Formula; Functional; Remark; Electron barrier height [eV]
a-Sc2Ba2O5/4H-SiC interface; ML-r2SCAN with hybrid band edges; "a learned potential made the glass; this method failed a lab check"; 0.24
a-Ho0.6Sc0.4O1.5/gallium nitride interface; ML-r2SCAN with hybrid band edges; "a learned potential made the glass; this method failed a lab check; 4f levels left out"; 1.49